Estimates, from a fitted model

Columns: ML-estimated Debye characteristic temperature [K]; ML-estimated average atomic volume [Å³/atom]
VRuNiSi is 353 12.3
Sn4Co5Ba3 is 218 24
Y6IrBi2 is 208 28
Cu2Na3SbO6 (C2/m, #12) is 445 11.4
YbErB6Rh7 is 425 12.1
GePtS3 is 215 21
Al2ZnGa is 326 17.0
MoNiCa3O6 is 465 12.1